Na(110) on ZrSiO4(101) (zircon structure) by ML-r2SCAN+rVV10 with HSE06 band edges → electron barrier height 1.65 eV
ZrO2(111) (baddeleyite structure) covered by Cu3Au(111) by ML-r2SCAN+rVV10 with HSE06 band edges → electron barrier height 1.46 eV